# Surrogate-model predictions for real and hypothetical materials (not calculations)

Heusler Co$_{2}$ScSn by ML-DFT (r2SCAN) -> bulk resistivity at room temperature 13 micro-ohm cm
Y$_{2}$Zn (I4/mmm) by ML-DFT (r2SCAN) -> bulk resistivity at room temperature 64 micro-ohm cm
Ga$_{5}$HfRu (P4/mmm) by ML-DFT (r2SCAN) -> bulk resistivity at room temperature 21 micro-ohm cm
Ga$_{2}$LiPd (Fm$\bar{3}$m) by ML-PBEsol+SOC -> bulk resistivity at room temperature 11 micro-ohm cm
Au$_{2}$CaPdSb$_{2}$ (I4mm) by ML-PBEsol+SOC -> bulk resistivity at room temperature 41 micro-ohm cm
TaV$_{5}$W$_{6}$ (Immm) by ML-DFT (r2SCAN) -> bulk resistivity at room temperature 9 micro-ohm cm
RhIr2Cu (C2/m) by ML-DFT (r2SCAN) -> bulk resistivity at room temperature 10 micro-ohm cm
Fe$_{6}$Pd$_{5}$Pt (Immm) by ML-DFT (r2SCAN) -> bulk resistivity at room temperature 4.5 micro-ohm cm
SbSe$_{3}$Tl$_{2}$ (C2/m) by ML-DFT (r2SCAN) -> bulk resistivity at room temperature 117 micro-ohm cm
RuCo2In (F-43m) by ML-DFT (r2SCAN) -> bulk resistivity at room temperature 16 micro-ohm cm
RhTa$_{2}$W (P4/mmm) by ML-PBEsol+SOC -> bulk resistivity at room temperature 23 micro-ohm cm
Nd3Mg2Cu7Ge7 (P21/m) by ML-DFT (r2SCAN) -> bulk resistivity at room temperature 26 micro-ohm cm
AuDyGa (Pnma) by ML-DFT (r2SCAN) -> bulk resistivity at room temperature 41 micro-ohm cm
GeHfTi$_{2}$ (Cmcm) by ML-DFT (r2SCAN) -> bulk resistivity at room temperature 44 micro-ohm cm
CrB-type RuTh by ML-PBEsol+SOC -> bulk resistivity at room temperature 29 micro-ohm cm
AlDyIr (Pnma) by ML-DFT (r2SCAN) -> bulk resistivity at room temperature 44 micro-ohm cm
NaTiH$_{12}$WC$_{8}$ (Immm) by ML-DFT (r2SCAN) -> bulk resistivity at room temperature 61 micro-ohm cm
HoGaAl (Pnma) by ML-DFT (r2SCAN) -> bulk resistivity at room temperature 32 micro-ohm cm
IrSe2 (C2/m) by ML-PBEsol+SOC -> bulk resistivity at room temperature 58 micro-ohm cm
NdCr5GeAuC2 (Amm2) by ML-DFT (r2SCAN) -> bulk resistivity at room temperature 99 micro-ohm cm
L12 NbRh$_{3}$ by ML-DFT (r2SCAN) -> bulk resistivity at room temperature 8 micro-ohm cm
BaSnGe (P63/mmc) by ML-DFT (r2SCAN) -> bulk resistivity at room temperature 74 micro-ohm cm
In$_{8}$PdRh (Immm) by ML-DFT (r2SCAN) -> bulk resistivity at room temperature 22 micro-ohm cm
RhZrTe4 (P2/c) by ML-PBEsol+SOC -> bulk resistivity at room temperature 113 micro-ohm cm
Al$_{3}$Nb$_{4}$Te$_{3}$ (Pbam) by ML-DFT (r2SCAN) -> bulk resistivity at room temperature 100 micro-ohm cm
NaSe$_{2}$V (P2/c) by ML-PBEsol+SOC -> bulk resistivity at room temperature 139 micro-ohm cm
C$_{2}$HfSc (Pmmn) by ML-DFT (r2SCAN) -> bulk resistivity at room temperature 19 micro-ohm cm
SrNdCo4Ge2 (I4/mmm) by ML-DFT (PBEsol) -> bulk resistivity at room temperature 36 micro-ohm cm
Al$_{4}$Fe$_{3}$Ir$_{4}$Nb (Cc) by ML-DFT (r2SCAN) -> bulk resistivity at room temperature 56 micro-ohm cm
Ag5Zn2Ga4 (C2/m) by ML-DFT (r2SCAN) -> bulk resistivity at room temperature 16 micro-ohm cm
NbTe$_{4}$Zr$_{4}$ (I4/m) by ML-DFT (r2SCAN) -> bulk resistivity at room temperature 83 micro-ohm cm
SrPt3As (P4/nmm) by ML-PBEsol+SOC -> bulk resistivity at room temperature 103 micro-ohm cm